Neural-network predictions

Q: What does ML-HSE06+D3 give for CdGa9Sb9Te [R3m]?
A: The estimated band gap is 0.72 eV.